glassy Al-Si-O-N (cation ratio Al:Si = 63:37, N/(N+O) = 0.44) by ML-r²SCAN+rVV10 (remark: a learned potential made the glass) -> E-modulus 183 GPa
glassy NbSiMgOx (Nb:Si:Mg = 52:25:23) by ML-r²SCAN+rVV10 (remark: a learned potential made the glass) -> E-modulus 78 GPa
amorphous Pb46Si33Fe15Nb6 oxide by ML-r²SCAN+rVV10 (remark: a learned potential made the glass) -> E-modulus 43.6 GPa
glassy InSiOx (In:Si = 54:46) by ML-r²SCAN+rVV10 (remark: a learned potential made the glass) -> E-modulus 86 GPa